Every entry in this file is a machine-learned estimate of what the listed functional would return, not a calculated or measured result. Some random noise has been added.

For a system consisting of the As_Ge substitutional defect at the interface of Ge(111) with an overlayer of Gd3Si5 (AlB2 type with ordered vacancies) (remark: an idealized interface), the estimated r2SCAN interfacial segregation energy (energy at the preferred interface site, taking the semiconductor interior as zero) is -1.10 eV.
Note on a substitutional Bi atom at the interface of SiGe(110) with an overlayer of Cu (fcc) (remark: an idealized interface): segregation energy (minimum dopant energy over interface sites minus its energy within the semiconductor) with estimated r2SCAN is -1.05 eV.
For Ga substituting for Ge at the junction of Hf5Ge3 and Ge(111) (remark: an idealized interface), the estimated r2SCAN segregation energy (best interface site versus semiconductor bulk, negative values favour pile-up) is -0.5 eV.
The segregation energy (dopant energy at the best interface site minus that inside the semiconductor) obtained with estimated r2SCAN for Gd (hcp) on Si(001) with an extra Ru atom between lattice sites at the interface (remark: an idealized interface) is -2.60 eV.
Within estimated r2SCAN, the best-site segregation energy (interface minus semiconductor interior) for an interstitial H atom at the Ge(110) face beneath a layer of V3Ge (relaxed from COD 1538974) (remark: an idealized interface) comes to -1.88 eV.
Within the estimated r2SCAN approximation, the interfacial segregation energy for the Pt_i defect sitting between the Bi film and the Si(111) surface (remark: an idealized interface) takes the value -0.87 eV.
With estimated r2SCAN, the bulk-to-interface transfer energy (dopant energy at the best interface site minus that in the semiconductor) for As occupying one Ge site at the buried interface of HfGa2-covered Ge(001) (remark: an idealized interface) is -1.4 eV.
The table lists the estimated r2SCAN segregation energy (minimum dopant energy over interface sites minus its energy within the semiconductor) for a substitutional Be atom at an interface site in the HfH2 (relaxed from COD 2310961)/Si(111) stack (remark: an idealized interface) as about -1.4 eV.
For the interface segregation energy of substitutional Si at the boundary between Ge(001) and a film of ScAs (remark: an idealized interface), estimated r2SCAN yields 0.28 eV.
[estimated r2SCAN] The bulk-to-interface segregation energy for an interface between Cr and Si(001) containing substitutional Ga (remark: an idealized interface) is -0.9 eV.
Density functional theory with estimated r2SCAN puts the interfacial dopant segregation energy for As substituting for Si at the SiGe(110) face beneath a layer of RhGe (MnP type) (remark: an idealized interface) at -1.02 eV.
